{"formula": "CaRhNi", "sg": "Pnma, orthorhombic", "xc": "ML-DFT-r2SCAN", "phonon free energy at 298 K [meV atom⁻¹]": -24}
{"formula": "NaZrZnFeF8", "sg": "Cmcm, orthorhombic", "xc": "ML-r²SCAN+U", "phonon free energy at 298 K [meV atom⁻¹]": 7}
{"formula": "KFeO2", "sg": "R-3m, rhombohedral", "xc": "ML-DFT-r2SCAN", "phonon free energy at 298 K [meV atom⁻¹]": 25}
{"formula": "Mg2Ga4GeSe2S7", "sg": "R3m, rhombohedral", "xc": "ML-DFT-r2SCAN", "phonon free energy at 298 K [meV atom⁻¹]": -7}
{"formula": "ordered NbAl0.5In0.5ZnTe4", "sg": "P21, monoclinic", "xc": "ML-r²SCAN+U", "phonon free energy at 298 K [meV atom⁻¹]": -48}
{"formula": "BiPSeS3", "sg": "C2/m, monoclinic", "xc": "ML-r²SCAN+rVV10", "phonon free energy at 298 K [meV atom⁻¹]": -16}
{"formula": "HfZr2S6", "sg": "C2/m, monoclinic", "xc": "ML-r²SCAN+rVV10", "phonon free energy at 298 K [meV atom⁻¹]": -3}
{"formula": "K2Ce2Bi3Se3Br13", "sg": "P21, monoclinic", "xc": "ML-r²SCAN+rVV10", "phonon free energy at 298 K [meV atom⁻¹]": -70}
{"formula": "Ba3Fe2O5Te", "sg": "P4/mmm", "xc": "ML-DFT-r2SCAN", "phonon free energy at 298 K [meV atom⁻¹]": -2}
{"formula": "Ca2NdBiO6", "sg": "C2/m, monoclinic", "xc": "ML-DFT-r2SCAN", "phonon free energy at 298 K [meV atom⁻¹]": 23}
{"formula": "Cs2CeBi2Se6", "sg": "C2/m", "xc": "ML-DFT-r2SCAN", "phonon free energy at 298 K [meV atom⁻¹]": -68}
{"formula": "Cs2PtN2", "sg": "P-3m1, trigonal", "xc": "ML-DFT-r2SCAN", "phonon free energy at 298 K [meV atom⁻¹]": -24}
{"formula": "Nb2O5", "sg": "Pmmn, orthorhombic", "xc": "ML-DFT-r2SCAN", "phonon free energy at 298 K [meV atom⁻¹]": 45}
{"formula": "ordered Mg0.2Cd0.8O", "sg": "C2/m, monoclinic", "xc": "ML-DFT-r2SCAN", "phonon free energy at 298 K [meV atom⁻¹]": 9}
{"formula": "Na8SiN4", "sg": "Fd-3m, cubic", "xc": "ML-DFT-r2SCAN", "phonon free energy at 298 K [meV atom⁻¹]": 20}
{"formula": "Cs2FeF4", "sg": "I4/mmm", "xc": "ML-r²SCAN+U", "phonon free energy at 298 K [meV atom⁻¹]": -26}
{"formula": "Ba4TeSe3", "sg": "P2/c", "xc": "ML-r²SCAN+rVV10", "phonon free energy at 298 K [meV atom⁻¹]": -66}
{"formula": "(C8H14N2)Cl2", "sg": "P-1, triclinic", "xc": "ML-r²SCAN+rVV10", "phonon free energy at 298 K [meV atom⁻¹]": 191}
{"formula": "La(ClO4)3", "sg": "P63/m", "xc": "ML-DFT-r2SCAN", "phonon free energy at 298 K [meV atom⁻¹]": 61}
{"formula": "Mg3PN3", "sg": "P63/m, hexagonal", "xc": "ML-DFT-r2SCAN", "phonon free energy at 298 K [meV atom⁻¹]": 61}
{"formula": "Sr4FePtO8", "sg": "Cmmm", "xc": "ML-r²SCAN+U", "phonon free energy at 298 K [meV atom⁻¹]": 15}
{"formula": "BeInO(PO4)", "sg": "Pnma, orthorhombic", "xc": "ML-DFT-r2SCAN", "phonon free energy at 298 K [meV atom⁻¹]": 75}
{"formula": "Cu2MoRhO7", "sg": "Pm, monoclinic", "xc": "ML-r²SCAN+U", "phonon free energy at 298 K [meV atom⁻¹]": 41}
{"formula": "Mg2Ga2Se5", "sg": "P-3m1, trigonal", "xc": "ML-r²SCAN+rVV10", "phonon free energy at 298 K [meV atom⁻¹]": -24}